Formula, Symmetry, Case, Method, Remark, Result
Sc11Sb12, P-1, -, ML-r2SCAN+rVV10, -, shear modulus μ 35.0 GPa
Hf2O5, C2/m, -, ML-DFT-r2SCAN, without LO-TO splitting, maximum zone-center phonon frequency (no LO-TO splitting) 1035 1/cm
Ca2PI, R-3m, at 300 K, ML-r2SCAN+rVV10, -, lattice contribution to thermal conductivity in the isotopically pure limit 2.92 W m⁻¹ K⁻¹
amorphous Si50H31Fe19 (density 2.066 g/cm³), -, -, ML-r2SCAN+rVV10, a learned potential made the glass, Young's modulus 96 GPa